Values estimated by a neural network for materials that may not exist

[ML-r2SCAN+U] orthorhombic Cr1 Fe3 Li4 O8 (space group C222): formation energy per atom = -2.04 eV per atom